Estimates for ideal, clean interfaces

{"compound": "Sb(0001) coating on B-terminated NbB₂(0001) (aluminium diboride type)", "method": "estimated r2SCAN+rVV10", "remark": "this method has passed no lab check, and failed one on pairs that react", "reversible work per unit area to separate the interface into two free surfaces [J/m^2]": 0.91}
{"compound": "Sc(0001) coating on KBr(110) (rock salt type)", "method": "estimated r2SCAN+rVV10", "remark": "this method failed a lab check: a work of adhesion's change between two substrates", "reversible work per unit area to separate the interface into two free surfaces [J/m^2]": 0.64}
{"compound": "CeO₂(110) covered by Li₃Sb(110)", "method": "estimated r2SCAN+rVV10", "work per unit area to separate the interface into two free surfaces [J/m^2]": 1.58}
{"compound": "VB₂(101̄2) covered by Ti₃AlN(100)", "method": "estimated r2SCAN+rVV10", "work per unit area to separate the interface into two free surfaces [J/m^2]": 4.48}
{"compound": "KAs(001) covered by PbTe(100)", "method": "estimated r2SCAN+rVV10", "work per unit area to separate the interface into two free surfaces [J/m^2]": 0.45}
{"compound": "ScTe(101̄0) covered by Ac(111)", "method": "estimated r2SCAN+rVV10", "work per unit area to separate the interface into two free surfaces [J/m^2]": 1.06}
{"compound": "cubic ZnS(110) covered by MgCu₂(100)", "method": "estimated r2SCAN+rVV10", "remark": "this method failed a lab check: work of separation", "work per unit area to separate the interface into two free surfaces [J/m^2]": 1.14}
{"compound": "P6/mmm HfB2(11-20) on Cmcm YGe(001)", "method": "estimated r2SCAN+rVV10", "work per unit area to separate the interface into two free surfaces [J/m^2]": 2.75}
{"compound": "SrSe(100) covered by SrPd₂(100)", "method": "estimated r2SCAN+rVV10", "remark": "this method failed a lab check: work of separation", "work per unit area to separate the interface into two free surfaces [J/m^2]": 0.97}
{"compound": "Ba₃Nb₂O₈(0001) covered by In(101)", "method": "estimated r2SCAN+rVV10", "remark": "this method failed a lab check: work of separation", "work per unit area to separate the interface into two free surfaces [J/m^2]": 0.5}
{"compound": "Fm-3m Au(110) on Pnnm FeAs2(010)", "method": "estimated r2SCAN+rVV10", "remark": "this method failed a lab check: work of separation", "work per unit area to separate the interface into two free surfaces [J/m^2]": 1.71}
{"compound": "CaAg(001) covered by Cr₃C₂(001)", "method": "estimated r2SCAN+rVV10", "work per unit area to separate the interface into two free surfaces [J/m^2]": 2.27}
{"compound": "Zr(0001) on Nb-ended Nb2AlC(0001) (211 MAX structure)", "method": "estimated r2SCAN+rVV10", "remark": "this method has passed no lab check, and failed one on pairs that react", "reversible work per unit area to separate the interface into two free surfaces [J/m^2]": 4.56}
{"compound": "Mo(100) covered by YbHg(110)", "method": "estimated r2SCAN+rVV10", "work per unit area to separate the interface into two free surfaces [J/m^2]": 2.74}
{"compound": "Im-3m Fe(110) on P63mc ZnS(10-10) [4H polytype]", "method": "estimated r2SCAN+rVV10", "remark": "this method failed a lab check: work of separation", "work per unit area to separate the interface into two free surfaces [J/m^2]": 1.73}
{"compound": "Pm-3m MgAu(111) on Fm-3m Li3Sb(111)", "method": "estimated r2SCAN+rVV10", "remark": "this method failed a lab check: work of separation", "work per unit area to separate the interface into two free surfaces [J/m^2]": 1.37}
{"compound": "P4/mmm FePt(100) on Immm Sr2PdO3(001)", "method": "estimated r2SCAN+rVV10", "remark": "this method failed a lab check: work of separation", "work per unit area to separate the interface into two free surfaces [J/m^2]": 1.19}
{"compound": "CuGaSe₂(110) covered by ScAl₃(110)", "method": "estimated r2SCAN+rVV10", "remark": "this method failed a lab check: work of separation", "work per unit area to separate the interface into two free surfaces [J/m^2]": 1.74}
{"compound": "t-ZrO₂(101) covered by SrO(100)", "method": "estimated r2SCAN+rVV10", "work per unit area to separate the interface into two free surfaces [J/m^2]": 0.72}
{"compound": "Ti₅Si₄(001) covered by NbRu(101)", "method": "estimated r2SCAN+rVV10", "work per unit area to separate the interface into two free surfaces [J/m^2]": 4.3}
{"compound": "CoS₂(100) covered by NdCd(100)", "method": "estimated r2SCAN+rVV10", "work per unit area to separate the interface into two free surfaces [J/m^2]": 4.53}
{"compound": "MgF₂(101) covered by Hf₂Ge(112)", "method": "estimated r2SCAN+rVV10", "remark": "this method failed a lab check: work of separation", "work per unit area to separate the interface into two free surfaces [J/m^2]": 1.1}
{"compound": "Pnnm RuSb2(010) on P-3m1 SnSe2(0001)", "method": "estimated r2SCAN+rVV10", "work per unit area to separate the interface into two free surfaces [J/m^2]": 0.44}
{"compound": "ZrN(100) covered by V₃Sn(100)", "method": "estimated r2SCAN+rVV10", "work per unit area to separate the interface into two free surfaces [J/m^2]": 3.04}